Machine-learning estimates for real and hypothetical materials (not simulated directly).

bilayer HfTeSe was studied in ML-r²SCAN+rVV10 (remark: this method failed a lab check), where its work of separation equals 0.287 J m-2. bilayer TlAsS4 was studied in ML-r²SCAN+rVV10 (remark: this method failed a lab check), where its work of separation equals 0.267 J m-2. Within ML-r²SCAN+rVV10, double-layer VTe2 (remark: this method failed a lab check) is found to have a work of separation of 0.361 J m-2. Within ML-r²SCAN+rVV10, bilayer NbOsS4 (remark: this method failed a lab check) is found to have a work of separation of 0.370 J m-2. double-layer CrOBr was studied in ML-r²SCAN+rVV10 (remark: this method failed a lab check), where its work of separation equals 0.251 J m-2. double-layer PdI2O6 was studied in ML-r²SCAN+rVV10 (remark: this method failed a lab check), where its work of separation equals 0.803 J m-2. double-layer NbNi2Te2 was studied in ML-r²SCAN+rVV10 (remark: this method failed a lab check), where its work of separation equals 0.376 J m-2. double-layer CaTe was studied in ML-r²SCAN+rVV10 (remark: this method failed a lab check), where its work of separation equals 0.282 J m-2. Within ML-r²SCAN+rVV10, bilayer Fe2SeS (remark: this method failed a lab check) is found to have a work of separation of 0.326 J m-2. Within ML-r²SCAN+rVV10, double-layer NiBr2 (remark: this method failed a lab check) is found to have a work of separation of 0.220 J m-2. Within ML-r²SCAN+rVV10, double-layer CTe (remark: this method failed a lab check) is found to have a work of separation of 0.294 J m-2. double-layer BiSbTe3 was studied in ML-r²SCAN+rVV10 (remark: this method failed a lab check), where its work of separation equals 0.308 J m-2. the Cr2Te5 bilayer (space group No. 15) was studied in ML-r²SCAN+rVV10 (remark: this method failed a lab check), where its work of separation equals 0.463 J m-2. Within ML-r²SCAN+rVV10, bilayer TaRhSe2 (remark: this method failed a lab check) is found to have a work of separation of 0.382 J m-2. Within ML-r²SCAN+rVV10, double-layer Nb2O5 (remark: this method failed a lab check) is found to have a work of separation of 0.435 J m-2. double-layer BiOI was studied in ML-r²SCAN+rVV10 (remark: this method failed a lab check), where its work of separation equals 0.270 J m-2. Within ML-r²SCAN+rVV10, double-layer In2Se5 (remark: this method failed a lab check) is found to have a work of separation of 0.317 J m-2. double-layer BiS2O5(OH) was studied in ML-r²SCAN+rVV10 (remark: this method failed a lab check), where its work of separation equals 0.319 J m-2. bilayer Ti2AsTe2 was studied in ML-r²SCAN+rVV10 (remark: this method failed a lab check), where its work of separation equals 0.371 J m-2. Within ML-r²SCAN+rVV10, double-layer CrCu2S4 (remark: this method failed a lab check) is found to have a work of separation of 0.321 J m-2. double-layer SiP was studied in ML-r²SCAN+rVV10 (remark: this method failed a lab check), where its work of separation equals 0.255 J m-2. double-layer RhBr3 was studied in ML-r²SCAN+rVV10 (remark: this method failed a lab check), where its work of separation equals 0.227 J m-2. double-layer TiOCl was studied in ML-r²SCAN+rVV10 (remark: this method failed a lab check), where its work of separation equals 0.223 J m-2. double-layer NiHBr was studied in ML-r²SCAN+rVV10 (remark: this method failed a lab check), where its work of separation equals 0.246 J m-2. Within ML-r²SCAN+rVV10, double-layer NbOsTe4 (remark: this method failed a lab check) is found to have a work of separation of 0.374 J m-2. Within ML-r²SCAN+rVV10, double-layer ZnI2 (remark: this method failed a lab check) is found to have a work of separation of 0.189 J m-2. Within ML-r²SCAN+rVV10, bilayer Ta3BrI7 (remark: this method failed a lab check) is found to have a work of separation of 0.251 J m-2. Within ML-r²SCAN+rVV10, double-layer Cu2MoSe4 (remark: this method failed a lab check) is found to have a work of separation of 0.312 J m-2. double-layer CuPSe3 was studied in ML-r²SCAN+rVV10 (remark: this method failed a lab check), where its work of separation equals 0.282 J m-2. double-layer ReS3F was studied in ML-r²SCAN+rVV10 (remark: this method failed a lab check), where its work of separation equals 0.257 J m-2. double-layer LiClO2 was studied in ML-r²SCAN+rVV10 (remark: this method failed a lab check), where its work of separation equals 0.285 J m-2. bilayer PbSeS was studied in ML-r²SCAN+rVV10 (remark: this method failed a lab check), where its work of separation equals 0.335 J m-2.